Estimates for ideal, clean interfaces

* HfS$_3$ (001) covered by Ir (110): ML-estimated r²SCAN+rVV10 (remark: this method failed a lab check: work of separation) ideal work of separation (W$_{sep}$) 1.83 J/m2